## N-terminated diamond(001) contacted by Nb3Os
ML-r2SCAN with HSE06 band edges results
remark: this method failed a lab check
Ec − EF at the interface: 3.39 eV

## Ta9Nb3Au3C5 (Fmm2)
ML-r2SCANh results
enthalpy of formation: -0.53 eV atom⁻¹

## CaSeO4 (I4_1/a), N-on-O substitution (N_O)
ML-DFT-HSE06 results
remark: further charges may be stable
charge-state transition level (0/1-) referenced to the VBM: 2.96 eV

## monoclinic Ga2O3(100)/trigonal ZrSe2(0001) junction
ML-r2SCAN+rVV10 results
remark: this method failed a lab check
work of interfacial separation: 0.35 J m-2